A machine-learned model estimated all of the following values to approximate the stated functional; they are not calculations or measurements. Some random noise has been added.

For a layer of W(110) on a substrate of S-terminated Ti$_2$SC(0001) with 4.5 B atoms per square nanometre sandwiched between them (remark: not checked against measurements), the surrogate r2SCAN relaxed separation work (lower of the values for leaving the impurity on the film or on the substrate) is about 1.29 J/m2.
With surrogate r2SCAN, the separation energy per unit area (after relaxation, impurity kept on the side that minimizes the energy) for Ta(110) bonded to baddeleyite-type HfO$_2$(001) with 7.6e14 atoms/cm² of O in between (remark: not checked against measurements) is 1.8 J/m2.
Note that the surrogate r²SCAN+rVV10 impurity-modified work of separation for In(101) in contact with VC(001) across an interface containing 5.8 N atoms per square nanometre (remark: this method has passed no lab check, and failed one on pairs that react) is about 1.2 J/m2.
Entry for Al(001)/MoSi$_2$(001) with H impurities at 8.7e14 cm⁻² between film and substrate (remark: not checked against measurements): surrogate r2SCAN relaxed film-substrate work of separation = 1.2 J/m2.
The surrogate r²SCAN+rVV10 prediction for the relaxed separation energy per unit area of the Rh(001)/baddeleyite-type HfO$_2$($\bar{1}$11) interface after the addition of 6.9 atoms of Zr per square nanometre (remark: this method failed a lab check: a work of adhesion's change between two substrates) is about 1.9 J/m2.
The surrogate r2SCAN functional places the relaxed adhesion energy (work per area to split the interface, minimized over which surface keeps the impurity) for TiN(001) on polar orthorhombic hafnia-type ZrO$_2$(210) with 7.8 atoms of Cr per square nanometre where the two meet (remark: not checked against measurements) at about 1.6 J/m2.
According to surrogate r2SCAN, the work of separation (relaxed, with the impurity staying on whichever surface gives the lower energy) for the Sn(100)/MoO$_2$(100) boundary decorated with 7.3 atoms of S per square nanometre (remark: not checked against measurements) equals about 0.96 J/m2.
When the Ru(0001)/PdCoO$_2$(01$\bar{1}$2) boundary decorated with 1/2 ML of O (remark: not checked against measurements) is treated with surrogate r2SCAN, the relaxed interfacial work of separation is 1.0 J/m2.
With the surrogate r2SCAN functional, the relaxed film-substrate work of separation for the Ru(0001)/Nb$_2$O$_5$(111) interface with O at 4.0 atoms per nm² (remark: not checked against measurements) works out to about 0.6 J/m2.
The value we adopt for the surrogate r2SCAN work of separation of VB(101) coated with NiAl(110), with 8.9 atoms/nm² of N at the boundary (remark: not checked against measurements) is about 1.67 J/m2.
Note that the surrogate r²SCAN+rVV10 interfacial work of separation for the W(110)-on-Ti-terminated Ti$_5$Si$_3$(0001) interface carrying an amount of C equivalent to 0.40 ML (remark: this method has passed no lab check, and failed one on pairs that react) is 4.2 J/m2.
Method: surrogate r²SCAN+rVV10; property: relaxed work of separation (impurity left on the energetically preferred surface); structure: the W(110)/MgO(110) boundary decorated with F at a coverage of 0.91 ML (remark: this method failed a lab check: a work of adhesion's change between two substrates); value: 1.35 J/m2.
